formula	symmetry	case	theory	remark	result
amorphous Nb₂O₅-La₂O₃-HfO₂ (molar ratio 46.4:35.5:18.2)	-	-	ML-r²SCAN+rVV10	a learned potential made the glass	mass density ρ_m 5.74 g/cc
SrCa2Mg2BeGe3O12	Imm2	at 300 K	ML-DFT-r2SCAN	-	κ_lat without phonon-isotope scattering 3.08 W/(m·K)
film of trigonal SiO₂(011̄1) on tetragonal AlGaAs₂(100) [zincblende (110)]	-	-	ML-r²SCAN+rVV10	this method failed a lab check	work per unit area to separate the interface into two free surfaces 1.42 J m-2
GaInZnAsSbS	No. 8	-	ML-DFT-r2SCAN	-	shear modulus μ 31.3 GPa
Al₁₈C₂O₃₁	No. 8	(201̄) facet	ML-RPBE	-	RPBE adsorption energy of H 0.72 eV
Sn₅La₁₂Se₂₈	No. 1	-	ML-r²SCAN+rVV10	-	conduction-band effective mass 1.51 m0
a-SiO₂ covered by Sc₃W	-	-	ML-DFT-r2SCAN	a learned potential made the glass; this method failed a lab check	effective work function 3.29 eV
RhZr₂₄S₁₄	No. 55	-	ML-DFT-r2SCAN	-	formation energy per atom -1.37 eV per atom
Sn₃GeSe₄	No. 6	N_{Se} defect	ML-r²SCAN+rVV10 with HSE06 band edges	further charges may be stable	(0/-1) defect level above the top of the valence band 0.02 eV
Ga₄InAs₅	No. 160	(112̄0) facet	ML-r²SCAN+rVV10	-	ionisation energy 5.16 eV
RhInSr₃O₆	No. 167	Y_{Sr} defect	ML-DD-RSH-CAM	further charges may be stable	(+1/0) defect level above the top of the valence band 3.61 eV
Al with N in solid solution (900 K)	-	-	ML-DFT-r2SCAN	-	grain boundary segregation free energy -0.31 eV
VTe₂/1L-BiOBr junction	-	-	ML-r²SCAN+rVV10 with HSE06 band edges	this method failed a lab check	n-type Schottky barrier height -0.01 eV
Ti₂Ga₂O₇	No. 10	-	ML-r²SCAN+U and HSE06	-	ε_∞ 4.34
Al₃Sc(111) in contact with Al₂SiO₅(101)	-	-	ML-r²SCAN+rVV10	this method failed a lab check	reversible work per unit area to separate the interface into two free surfaces 0.88 J m-2
C₁₆H₁₅ClN₄O₂	No. 2	-	ML-r²SCAN+rVV10	-	conduction-band effective mass 7.7 m0
Mg₂Si₂NP₃	No. 5	-	ML-DFT-HSE06	-	ε_∞ 6.95
Sc₂RbF₇	No. 65	-	ML-r²SCAN+rVV10	-	estimated bandgap energy 6.53 eV
AlRh₃Y₂	No. 166	(0001) facet	ML-DFT-PBEsol	-	WF 3.06 eV
GeC₁₁F₂₄	No. 1	-	ML-DFT-r2SCAN	-	K_0 9.0 GPa
Y₃GdS₆	No. 11	(301̄) facet, from the bulk band edges	ML-DFT-HSE06	-	ionisation energy 6.70 eV
Mn2Tl2CdSnF10	Pmn21	(010) surface, from the bulk band edges	ML-DFT-HSE06	-	ionisation energy 6.09 eV
interface of β-Al₀.₂₅In₀.₅Ga₁.₂₅O₃ with β-AlInₓGa₁₋ₓO₃ (x = 0.5), strained to β-Ga₂O₃ (010)	-	-	an ML model of a dielectric-dependent hybrid+SOC	this method failed a lab check	band offset VBM(β-Al₀.₂₅In₀.₅Ga₁.₂₅O₃) − VBM(β-AlIn₀.₅Ga₀.₅O₃) 0.19 eV
Zn(101̄0)/1L-PbI₂ junction	-	-	ML-r²SCAN+rVV10	-	unrelaxed work of separation W_sep 0.25 J m-2
BaAcCu2O4	I4/mmm	-	ML-DFT-r2SCAN	-	K_0 115 GPa
amorphous Zr₅₈P₃₃B₉	-	-	ML-DFT-r2SCAN	a learned potential made the glass	ΔE_form -0.93 eV per atom
interface of AlₓGa₁₋ₓAs (x = 0.875) with GaAs₁₋ₓPₓ (x = 0.4375), strained to GaAs (001)	-	-	ML-HSE06+SOC	this method failed a lab check	band offset VBM(Al₀.₈₇₅Ga₀.₁₂₅As) − VBM(GaAs₀.₅₆₂₅P₀.₄₃₇₅) -0.38 eV
CaAl2GeN4	P1	(10-2) surface	ML-DFT-r2SCAN	-	specific surface energy 1.75 J m-2
tetragonal TiAl₃(112)/cubic ZnS(110) interface, lattice match 2	-	-	ML-r²SCAN+rVV10 with HSE06 band edges	this method failed a lab check	n-type Schottky barrier height 1.14 eV
amorphous Si39Ta34Al27 oxide	-	-	ML-DFT-r2SCAN	a learned potential made the glass	energy of formation per atom -2.97 eV per atom
Al₂BiLaO₆	No. 146	neutral V_{O} defect, O-rich	ML-DFT-r2SCAN	-	energy of formation 5.46 eV
Mo₆Ga₆NbHf₃C₁₃	No. 7	-	ML-DFT-r2SCAN	-	shear modulus μ 140 GPa